Calculated results with some random noise added

4H-SiC, As on Si's site next to a vacancy of Si; approximate HSE06 (remark: As_Si–v_Si(0) can rearrange into a lower defect; As_Si–v_Si can rearrange into a lower defect; v_Si can rearrange into a lower defect); Fermi-level-dependent binding energy at mid-gap: 0.81 eV